| Formula | Symmetry | Functional | Result |
|---|---|---|---|
| SrNiCu4 | Cmmm | ML-r²SCAN | plasma frequency 4.66 eV |
| tetragonal Zr5Nb3 | I-42m, no. 121 | ML-r²SCAN | plasma frequency 3.91 eV |
| tetragonal Al2CoFe | I4/m, no. 87 | ML-r²SCAN | plasma frequency 2.98 eV |
| tetragonal Pt3Pd12Zn | P4/mmm, no. 123 | ML-r²SCAN | plasma frequency 4.92 eV |
| orthorhombic Ni6AlBa5As2 | Pbam, no. 55 | ML-r²SCAN | plasma frequency 1.90 eV |
| hexagonal Ta3GaAg2 | P6_3/mmc, no. 194 | ML-r²SCAN | plasma frequency 3.78 eV |
| monoclinic MnGd6Sb2 | P2/c, no. 13 | ML-r²SCAN+rVV10 | plasma frequency 1.46 eV |
| hexagonal ZrHfGeC | P-6m2, no. 187 | ML-r²SCAN | plasma frequency 4.72 eV |
| orthorhombic Rh5NiMn2 | Pbam, no. 55 | ML-r²SCAN | plasma frequency 4.47 eV |
| trigonal RuZn3O5 | P31m, no. 157 | ML-r²SCAN | plasma frequency 0.80 eV |
| Y3RhPt2AlP2 | Amm2 | ML-r²SCAN | plasma frequency 3.39 eV |
| tetragonal Al4FeBaSi2 | P4/mmm, no. 123 | ML-r²SCAN | plasma frequency 2.67 eV |
| Sc7Ni2S2 | Imm2 | ML-r²SCAN | plasma frequency 2.00 eV |
| tetragonal PdLa2B2 | P4/mbm, no. 127 | ML-r²SCAN | plasma frequency 3.29 eV |
| orthorhombic RuPt8Pr2 | Amm2, no. 38 | ML-r²SCAN | plasma frequency 3.41 eV |
| Hf8AlGaAs2C4 | P-6m2 | ML-r²SCAN | plasma frequency 3.48 eV |
| monoclinic In3ScMg3Ge | C2, no. 5 | ML-r²SCAN | plasma frequency 4.75 eV |
| orthorhombic Ir2V3Ta3 | Pmm2, no. 25 | ML-r²SCAN | plasma frequency 3.73 eV |
| ScTi3N2O | Pmna | ML-r²SCAN | unscreened plasma frequency ωp from the r²SCAN functional 2.97 eV |
| hexagonal AlCuY | P-62m, no. 189 | ML-r²SCAN | plasma frequency 3.85 eV |
| cubic Tl4SrK3O12 | Im-3m, no. 229 | ML-r²SCAN+rVV10, from the Fermi surface | average plasma frequency 1.61 eV |
| rhombohedral ZnMn2Y | R-3m, no. 166 | ML-r²SCAN | plasma frequency 2.43 eV |
| CaPtBi | P-6m2 | ML-r²SCAN+rVV10, from the Fermi surface | average plasma frequency 4.83 eV |
| orthorhombic Y2ScTe2 | Immm, no. 71 | ML-r²SCAN | unscreened plasma frequency ωp from the r²SCAN functional 2.85 eV |